Within ML-HSE06 with spin–orbit coupling, GaAs0.3125P0.6875/In0.375Al0.3125Ga0.3125As on InP0.875Sb0.125(001) (remark: this method failed a lab check) is found to have a CBO (In0.375Al0.3125Ga0.3125As − GaAs0.3125P0.6875) of -0.02 eV.
Within ML-HSE06 with spin–orbit coupling, the In0.5Ga0.5P/AlP heterojunction, pseudomorphic on In0.25Ga0.75As(001) (remark: this method failed a lab check) is found to have a CBO (AlP − In0.5Ga0.5P) of -0.37 eV.
MgS0.4375Se0.4375Te0.125/Al0.5625Ga0.4375P0.375Sb0.625 on InP(001) was studied in ML-HSE06 with spin–orbit coupling (remark: this method failed a lab check), where its CBO (Al0.5625Ga0.4375P0.375Sb0.625 − MgS0.4375Se0.4375Te0.125) equals -0.03 eV.
the Al0.375Ga0.625As/AlAs0.1875P0.8125 heterojunction, pseudomorphic on GaAs(001) was studied in ML-HSE06 with spin–orbit coupling (remark: this method failed a lab check), where its CBO (AlAs0.1875P0.8125 − Al0.375Ga0.625As) equals -0.58 eV.
Within ML-HSE06 with spin–orbit coupling, In0.3125Ga0.6875As0.6875P0.3125/GaAs0.625P0.375 on In0.1875Al0.25Ga0.5625As0.4375P0.5625(001) (remark: this method failed a lab check) is found to have a CBO (GaAs0.625P0.375 − In0.3125Ga0.6875As0.6875P0.3125) of 0.34 eV.
the In0.375Ga0.625As/In0.25Ga0.75Sb heterojunction, pseudomorphic on InAs0.6875Sb0.3125(001) was studied in ML-HSE06 with spin–orbit coupling (remark: this method failed a lab check), where its CBO (In0.25Ga0.75Sb − In0.375Ga0.625As) equals 0.74 eV.
Al0.5Ga0.5As/Al0.3125Ga0.6875As on GaAs(001) was studied in ML-HSE06 with spin–orbit coupling (remark: this method failed a lab check), where its CBO (Al0.3125Ga0.6875As − Al0.5Ga0.5As) equals -0.13 eV.
the In0.125Ga0.875As/Al0.125Ga0.875As0.9375P0.0625 heterojunction, pseudomorphic on GaSb(001) was studied in ML-HSE06 with spin–orbit coupling (remark: this method failed a lab check), where its CBO (Al0.125Ga0.875As0.9375P0.0625 − In0.125Ga0.875As) equals 0.20 eV.
the AlP0.125Sb0.875/Al0.375Ga0.625Sb heterojunction, pseudomorphic on InAs(110) was studied in ML-HSE06 with spin–orbit coupling (remark: this method failed a lab check), where its CBO (Al0.375Ga0.625Sb − AlP0.125Sb0.875) equals -0.04 eV.
the Ge/MgS0.9375Se0.0625 heterojunction, pseudomorphic on GaAs(001) was studied in ML-HSE06 with spin–orbit coupling (remark: this method failed a lab check), where its CBO (MgS0.9375Se0.0625 − Ge) equals 0.49 eV.
the In0.125Ga0.875Sb/Al0.1875Ga0.8125As0.6875Sb0.3125 heterojunction, pseudomorphic on InAs(001) was studied in ML-HSE06 with spin–orbit coupling (remark: this method failed a lab check), where its CBO (Al0.1875Ga0.8125As0.6875Sb0.3125 − In0.125Ga0.875Sb) equals -0.33 eV.
Within ML-HSE06 with spin–orbit coupling, the In0.625Al0.0625Ga0.3125P/In0.4375Ga0.5625As0.0625Sb0.9375 heterojunction, pseudomorphic on InP(001) (remark: this method failed a lab check) is found to have a CBO (In0.4375Ga0.5625As0.0625Sb0.9375 − In0.625Al0.0625Ga0.3125P) of 0.14 eV.
the Ge/Si0.875Ge0.125 heterojunction, pseudomorphic on Zn0.625Cd0.375S(001) was studied in ML-HSE06 with spin–orbit coupling (remark: this method failed a lab check), where its CBO (Si0.875Ge0.125 − Ge) equals -0.52 eV.
the InAs/In0.4375Al0.125Ga0.4375P heterojunction, pseudomorphic on InAs(110) was studied in ML-HSE06 with spin–orbit coupling (remark: this method failed a lab check), where its CBO (In0.4375Al0.125Ga0.4375P − InAs) equals 0.36 eV.
the GaAs0.3125Sb0.6875/CdSe heterojunction, pseudomorphic on CdSe(110) was studied in ML-HSE06 with spin–orbit coupling (remark: this method failed a lab check), where its CBO (CdSe − GaAs0.3125Sb0.6875) equals -0.23 eV.
Within ML-HSE06 with spin–orbit coupling, the ZnS0.3125Se0.5625Te0.125/Al0.6875Ga0.3125As0.5625P0.4375 heterojunction, pseudomorphic on GaAs(110) (remark: this method failed a lab check) is found to have a CBO (Al0.6875Ga0.3125As0.5625P0.4375 − ZnS0.3125Se0.5625Te0.125) of 0.21 eV.
Within ML-HSE06 with spin–orbit coupling, the In0.5625Al0.4375As0.9375Sb0.0625/AlAs0.1875Sb0.8125 heterojunction, pseudomorphic on InP(001) (remark: this method failed a lab check) is found to have a CBO (AlAs0.1875Sb0.8125 − In0.5625Al0.4375As0.9375Sb0.0625) of 0.51 eV.
Within ML-HSE06 with spin–orbit coupling, the GaSb/AlAs0.4375Sb0.5625 heterojunction, pseudomorphic on In0.75Al0.25As(001) (remark: this method failed a lab check) is found to have a CBO (AlAs0.4375Sb0.5625 − GaSb) of 0.02 eV.
the Al0.125Ga0.875As0.5625Sb0.4375/In0.25Ga0.75As0.75Sb0.25 heterojunction, pseudomorphic on InP(001) was studied in ML-HSE06 with spin–orbit coupling (remark: this method failed a lab check), where its CBO (In0.25Ga0.75As0.75Sb0.25 − Al0.125Ga0.875As0.5625Sb0.4375) equals -0.36 eV.
Within ML-HSE06 with spin–orbit coupling, the InAs/AlAs0.25Sb0.75 heterojunction, pseudomorphic on In0.25Ga0.75As(001) (remark: this method failed a lab check) is found to have a CBO (AlAs0.25Sb0.75 − InAs) of 0.85 eV.
the InAs/Al0.5Ga0.5As0.1875Sb0.8125 heterojunction, pseudomorphic on In0.625Al0.375As(001) was studied in ML-HSE06 with spin–orbit coupling (remark: this method failed a lab check), where its CBO (Al0.5Ga0.5As0.1875Sb0.8125 − InAs) equals 1.22 eV.
Within ML-HSE06 with spin–orbit coupling, AlSb/In0.25Al0.75As0.75Sb0.25 on GaSb(001) (remark: this method failed a lab check) is found to have a CBO (In0.25Al0.75As0.75Sb0.25 − AlSb) of -0.44 eV.
the In0.0625Al0.875Ga0.0625As/Si0.53125Ge0.46875 heterojunction, pseudomorphic on In0.3125Al0.6875P(110) was studied in ML-HSE06 with spin–orbit coupling (remark: this method failed a lab check), where its CBO (Si0.53125Ge0.46875 − In0.0625Al0.875Ga0.0625As) equals -0.02 eV.
Within ML-HSE06 with spin–orbit coupling, the Zn0.875Mg0.125Se0.25Te0.75/In0.25Al0.0625Ga0.6875As heterojunction, pseudomorphic on InP(001) (remark: this method failed a lab check) is found to have a CBO (In0.25Al0.0625Ga0.6875As − Zn0.875Mg0.125Se0.25Te0.75) of -0.95 eV.